Surrogate-model predictions for real and hypothetical materials

Q: What does ML-r²SCAN+rVV10 give for InGa₃Sb₄ (No. 113)?
A: The conduction-band effective mass is 0.051 m₀.